Machine-learning estimates, not calculations

Calculations on tetragonal TiH2 (101)/fcc Pt (100) with estimated r²SCAN+rVV10 yield a separation work of 4.4 J m⁻².

With estimated r²SCAN+rVV10, we obtain for Ti (0001) on Ta-ended tungsten carbide-type TaN (10−12) (remark: this method has passed no lab check, and failed one on pairs that react) an ideal work of separation (W_sep) of 4.2 J m⁻².

With estimated r²SCAN+rVV10, we obtain for tetragonal YSi2 (001)/L21 Co2FeAl (110) a separation work of 3.1 J m⁻².

Calculations on Hf (0001) on W5Si3 (101) with estimated r²SCAN+rVV10 (remark: this method has passed no lab check, and failed one on pairs that react) yield an ideal work of separation (W_sep) of 4.5 J m⁻².

With estimated r²SCAN+rVV10, we obtain for Pnma Sr3GeO(100) on Fm-3m PbS(110) a separation work of 1.2 J m⁻².

Calculations on cubic RuAl (111)/orthorhombic ZrGe2 (001) with estimated r²SCAN+rVV10 yield a separation work of 3.8 J m⁻².

With estimated r²SCAN+rVV10, we obtain for tetragonal Nb3Si (110)/bcc Li (100) a separation work of 1.9 J m⁻².

Calculations on TaN (11-20) [P-62m]/orthorhombic BaSiO3 (001) with estimated r²SCAN+rVV10 (remark: this method failed a lab check: work of separation) yield a separation work of 0.7 J m⁻².

Calculations on Fm-3m YH2(110) on R-3m Bi3Se4(0001) with estimated r²SCAN+rVV10 yield a separation work of 1.9 J m⁻².

Calculations on hexagonal LaZn5 (10-10)/hexagonal Hf (0001) with estimated r²SCAN+rVV10 yield a separation work of 3.1 J m⁻².

With estimated r²SCAN+rVV10, we obtain for Al(001) on TaB(111) (CrB structure) (remark: this method has passed no lab check, and failed one on pairs that react) an ideal work of separation (W_sep) of 3.5 J m⁻².

With estimated r²SCAN+rVV10, we obtain for R-3m NaTmS2(10-14) on Cmce Bi2TeO6(010) a separation work of 1.2 J m⁻².

With estimated r²SCAN+rVV10, we obtain for monoclinic HfSe3 (001)/orthorhombic perovskite NaMgF3 (001) a separation work of 0.2 J m⁻².

Calculations on Fm-3m Cu(100) on P4/mmm BaNb7O9(001) with estimated r²SCAN+rVV10 yield a separation work of 1.3 J m⁻².

With estimated r²SCAN+rVV10, we obtain for Pm-3m TiRe(100) on P63mc CdS(11-20) (remark: this method failed a lab check: work of separation) a separation work of 2.3 J m⁻².

Calculations on bcc Cs (111)/trigonal Ti6O (0001) with estimated r²SCAN+rVV10 yield a separation work of 0.8 J m⁻².

Calculations on tetragonal Ta2Ni (101)/tetragonal TiGa3 (101) with estimated r²SCAN+rVV10 yield a separation work of 4.4 J m⁻².

With estimated r²SCAN+rVV10, we obtain for P4/mbm YB4(001) on I4/mmm MoSi2(001) a separation work of 3.1 J m⁻².

Calculations on cubic ZrRu (110)/cubic RhSi (110) with estimated r²SCAN+rVV10 yield a separation work of 4.2 J m⁻².

Calculations on Rh (001) on Ti-ended TiB2 (0001) with estimated r²SCAN+rVV10 (remark: this method has passed no lab check, and failed one on pairs that react) yield an ideal work of separation (W_sep) of 6.9 J m⁻².

Calculations on P63/mmc PdTe(10-10) on Fm-3m LaSe(100) with estimated r²SCAN+rVV10 yield a separation work of 1.5 J m⁻².

Calculations on hexagonal NbB2 (10-11)/fcc Th (110) with estimated r²SCAN+rVV10 yield a separation work of 3 J m⁻².

With estimated r²SCAN+rVV10, we obtain for fcc Ag (100)/tetragonal PrOBr (001) (remark: this method failed a lab check: work of separation) a separation work of 0.4 J m⁻².

Calculations on orthorhombic BaAg2 (011)/PbFCl-type BaHBr (001) with estimated r²SCAN+rVV10 (remark: this method failed a lab check: work of separation) yield a separation work of 0.3 J m⁻².

Calculations on P-4m2 AlInP2(112) [zincblende (110)] on Pnma LaScO3(100) with estimated r²SCAN+rVV10 yield a separation work of 1.6 J m⁻².

Calculations on cubic CuCl (100)/hexagonal GaN (10-10) with estimated r²SCAN+rVV10 yield a separation work of 0.9 J m⁻².

With estimated r²SCAN+rVV10, we obtain for Im-3m Mo(110) on P63/mmc Hf3Al3C5(0001) a separation work of 3.6 J m⁻².

With estimated r²SCAN+rVV10, we obtain for hexagonal WC (11-20)/hexagonal LaCu2 (10-10) a separation work of 3.4 J m⁻².

Calculations on cubic YPd3 (110)/hexagonal Cr2AlC (10-10) with estimated r²SCAN+rVV10 yield a separation work of 2.6 J m⁻².

With estimated r²SCAN+rVV10, we obtain for zircon-type YVO4 (100)/enargite Cu3AsS4 (010) a separation work of 0.7 J m⁻².

With estimated r²SCAN+rVV10, we obtain for CuPd (110) on Si2N2O (110) (remark: this method failed its lab check) an ideal work of separation (W_sep) of 1.9 J m⁻².

Calculations on tetragonal SrGa4 (103)/rhombohedral Ni3Se2 (10-11) with estimated r²SCAN+rVV10 yield a separation work of 1.1 J m⁻².